monoclinic HfO64Si31 (space group #5) / ML-r2SCAN meta-GGA / formation energy: -3.03 eV/atom
CuAgSe3 (space group P21) / ML-r²SCAN+rVV10 / formation energy: -0.07 eV/atom